Surrogate-model predictions

{"formula": "Fm-3m CsF(100)/Fm-3m K2Te(111) interface", "xc": "surrogate r2SCAN+rVV10", "work of separation W_sep [J/m2]": 0.21}
{"formula": "Pnma PtSi(101)/Pnma BaCu2Se2(101) interface", "xc": "surrogate r2SCAN+rVV10", "remark": "this method failed a lab check: work of separation", "work of separation W_sep [J/m2]": 1.5}
{"formula": "Nb(110) coating on MgGa2O4(001)", "xc": "surrogate r2SCAN+rVV10", "remark": "this method failed a lab check: a work of adhesion's change between two substrates", "work of separation W_sep [J/m2]": 1.61}
{"formula": "P6_3/mmc La(0001)/Pm-3m AuZn(110) interface", "xc": "surrogate r2SCAN+rVV10", "work of separation W_sep [J/m2]": 2.62}
{"formula": "I-42d CuGaS2(110)/Fd-3m La2Zr2O7(110) interface", "xc": "surrogate r2SCAN+rVV10", "work of separation W_sep [J/m2]": 0.8}
{"formula": "Pnma IrGe(001)/I4_1/a BaWO4(112) interface", "xc": "surrogate r2SCAN+rVV10", "remark": "this method failed a lab check: work of separation", "work of separation W_sep [J/m2]": 0.63}
{"formula": "P6/mmm BaAg5(11-21)/P4_2/mnm MoO2(101) interface", "xc": "surrogate r2SCAN+rVV10", "work of separation W_sep [J/m2]": 1.49}
{"formula": "P-3m1 MgI2(01-11)/F-43m GaAs(100) interface", "xc": "surrogate r2SCAN+rVV10", "work of separation W_sep [J/m2]": 0.37}
{"formula": "CoAl(110) coating on Nb2C(01−11)", "xc": "surrogate r2SCAN+rVV10", "remark": "this method has passed no lab check, and failed one on pairs that react", "work of separation W_sep [J/m2]": 3.55}
{"formula": "P-6m2 ZrTe(11-20)/Im-3m Cr(100) interface", "xc": "surrogate r2SCAN+rVV10", "work of separation W_sep [J/m2]": 1.59}
{"formula": "P4/mmm TaRu(101)/P6_3/mmc Pt2B(0001) interface", "xc": "surrogate r2SCAN+rVV10", "work of separation W_sep [J/m2]": 4.58}
{"formula": "P6_3/mmc Ta3AlC2(0001)/P6_3/mmc GaS(0001) interface", "xc": "surrogate r2SCAN+rVV10", "remark": "this method failed a lab check: work of separation", "work of separation W_sep [J/m2]": 1.54}
{"formula": "Pnma Nb2C(011)/Pm-3m CsPbCl3(100) interface", "xc": "surrogate r2SCAN+rVV10", "remark": "this method failed a lab check: work of separation", "work of separation W_sep [J/m2]": 1.55}
{"formula": "Fm-3m Cu(111)/I-4 Ni3P(100) interface", "xc": "surrogate r2SCAN+rVV10", "work of separation W_sep [J/m2]": 3.15}
{"formula": "Fm-3m Rb2PbCl6(100)/R-3m AgScO2(01-12) interface", "xc": "surrogate r2SCAN+rVV10", "work of separation W_sep [J/m2]": 0.4}
{"formula": "Pm-3m TbHg(111) on P6322 Ni3N(0001)", "xc": "surrogate r2SCAN+rVV10", "work of separation W_sep [J/m2]": 3.58}
{"formula": "P-43m Cu3TaTe4(110) on C2/m Zn2V2O7(110)", "xc": "surrogate r2SCAN+rVV10", "work of separation W_sep [J/m2]": 0.5}
{"formula": "P4_2/mnm IrO2(110)/P6_3/mmc Nd(0001) interface", "xc": "surrogate r2SCAN+rVV10", "work of separation W_sep [J/m2]": 5.18}
{"formula": "Pm-3m YPd3(111)/P6_3/m Si3N4(10-10) interface", "xc": "surrogate r2SCAN+rVV10", "remark": "this method failed a lab check: work of separation", "work of separation W_sep [J/m2]": 2.56}
{"formula": "Fm-3m Ca(111) on P63/mmc Ru(10-10)", "xc": "surrogate r2SCAN+rVV10", "work of separation W_sep [J/m2]": 2.93}
{"formula": "P212121 GeF2(101) on R-3m KLaTe2(10-14)", "xc": "surrogate r2SCAN+rVV10", "work of separation W_sep [J/m2]": 0.53}
{"formula": "Fm-3m Cu(110)/I-42d ZnSnSb2(110) interface", "xc": "surrogate r2SCAN+rVV10", "remark": "this method failed a lab check: work of separation", "work of separation W_sep [J/m2]": 2.14}
{"formula": "C2/m NbSb2(10-1)/Fd-3m LaRh2(111) interface", "xc": "surrogate r2SCAN+rVV10", "work of separation W_sep [J/m2]": 2.24}
{"formula": "P6_3/mmc Ti2InN(0001)/P4_2/mnm RuO2(101) interface", "xc": "surrogate r2SCAN+rVV10", "work of separation W_sep [J/m2]": 5.88}